crystal  symmetry  system  method  result
Al2Cl8Cu  P2_1/c  -  ML-r2SCAN+U+rVV10  hole eff. mass 12.1 m₀
AgGa4Sn  C2/m  neutral Ag vacancy, Ag-rich  ML-r2SCAN meta-GGA  energy of formation 0.38 eV
amorphous La50Si31Ti11Al8 oxide  -  -  an ML model of a learned potential  specific mass 4.76 g/cc
YMgZn2  P63/mmc  -  ML-r2SCAN meta-GGA  elastic shear modulus 43.1 GPa